# Values estimated by a neural network (not calculations)

Task: estimate the ML-r2SCAN result for the Sb–Ir exchange defect in trigonal Ag₁₂Ir₁₁SbS₂₄ (No. 164) (charge: 0).
Answer: defect formation energy E_form of a closely spaced antisite pair 2.04 eV

Q: What does ML-r²SCAN+rVV10 give for Fm-3m Ag(111) deposited on P6₃/mmc TlInS₂(0001) (remark: this method failed a lab check)?
A: The interface separation energy is 0.51 J/m^2.

Q: What does ML-r2SCAN give for amorphous Hf79In21 oxynitride with 28% N (remark: a learned potential made the glass)?
A: The dielectric constant κ (static) is 22.1.

Task: estimate the ML-r2SCAN result for Ca2As2O7 (Imma) (at 300 K).
Answer: κ_L (isotopically pure) 4.8 W/m·K

Q: What does ML-r²SCAN+rVV10 give for trigonal BaCd₂Sb₂ (No. 164) (300 K)?
A: The κ_L (isotopically pure) is 2.78 W/m·K.

Q: What does an ML model of a dielectric-dependent hybrid+SOC give for the Na₀.₅Ag₀.₅TaO₃/LaAlO₃ interface, coherently strained to (001)-oriented SrSnO₃ (remark: this method failed a lab check)?
A: The conduction band lineup (LaAlO₃ measured from Na₀.₅Ag₀.₅TaO₃) is 1.33 eV.

Q: What does ML-r²SCAN+rVV10 give for amorphous Si₅₄N₃₇O₉ (at.%, 2.184 g/cc) (remark: a learned potential made the glass)?
A: The energy of formation ΔE_f is -0.89 eV/atom.

Q: What does ML-r²SCAN+rVV10 with HSE06 band edges give for R-3c In5Cl9(10-11) on P4/ncc Sr3SiO5(101)?
A: The valence band lineup (In₅Cl₉ measured from Sr₃SiO₅) is -0.50 eV.

Task: estimate the ML-r2SCAN result for the (10-10) surface of Lu3Mg4 (R-3).
Answer: γ_surf 1.07 J/m^2

Q: What does ML-r²SCAN+rVV10 give for I4₁/amd ZrSiO₄(100) deposited on F-43m InP(110) (remark: this method failed a lab check)?
A: The interface separation energy is 0.88 J/m^2.

Task: estimate the ML-r²SCAN with hybrid band edges result for amorphous La₀.₉Al₀.₁O₁.₅/GaN (remark: a learned potential made the glass; this method failed a lab check).
Answer: conduction band offset (La₀.₉Al₀.₁O₁.₅ relative to GaN) 1.82 eV

Q: What does ML-r2SCAN give for Mg2Zn5GaIr8 (Amm2)?
A: The free-carrier plasma frequency is 6.19 eV.

Q: What does ML-HSE06+SOC give for the In₀.₃₁₂₅Ga₀.₆₈₇₅As₀.₄₃₇₅Sb₀.₅₆₂₅/GaAsSb (Sb content 93.75%) interface, coherently strained to (001)-oriented In₀.₆₈₇₅Ga₀.₃₁₂₅As (remark: this method failed a lab check)?
A: The conduction band lineup (GaAs₀.₀₆₂₅Sb₀.₉₃₇₅ measured from In₀.₃₁₂₅Ga₀.₆₈₇₅As₀.₄₃₇₅Sb₀.₅₆₂₅) is 0.44 eV.

Q: What does ML-r²SCAN+rVV10 with HSE06 band edges give for Fd-3m Si(110) covered by Fm-3m AgBr(100), fit 2?
A: The valence band lineup (AgBr measured from Si) is -0.79 eV.

Task: estimate the ML-r²SCAN+rVV10 result for nickel dissolved at low concentration in hexagonal C (No. 194).
Answer: E_sol relative to the pure solute element 5.54 eV

Q: What does ML-r²SCAN+rVV10 give for orthorhombic TiTaC (No. 47)?
A: The estimated VBM–CBM gap is 0.00 eV.

Task: estimate the ML-GW (G0W0@r²SCAN) result for Cs7KBi7BO16 (C2/m).
Answer: estimated VBM–CBM gap 4.03 eV

Task: estimate the ML-r2SCAN result for I dissolved in Co at 900 K.
Answer: segregation free energy at grain boundaries (ΔF_seg) -1.24 eV

Q: What does ML-r2SCAN give for Nb dissolved in Ni at 650 K?
A: The segregation free energy at grain boundaries (ΔF_seg) is -0.61 eV.

Task: estimate the ML-r²SCAN+rVV10 result for the Pt(111)/ThH2-type Pt₂Si(100) interface (remark: this method failed a lab check).
Answer: work of interfacial separation per unit area 3.55 J/m^2

Q: What does ML-r2SCAN give for the (001) surface plane of monoclinic Sr₂IrP (No. 11)?
A: The electron work function is 2.09 eV.

Task: estimate the ML-r²SCAN+U result for Sr2Ga2O5 (Imma).
Answer: average electron effective mass 0.33 mₑ

Q: What does ML-r²SCAN+rVV10 give for orthorhombic BaY₂Al₂Se (No. 59)?
A: The shear modulus G is 30.6 GPa.

Task: estimate the ML-r2SCAN result for the amorphous SiO₂/HfO₂ interface modified by an oxide layer of 75 at.% Ba and 25 at.% Nd on a cation basis (remark: a learned potential made the glass; this method failed a lab check; the HfO2 is largely crystalline).
Answer: threshold voltage shift -1.200 V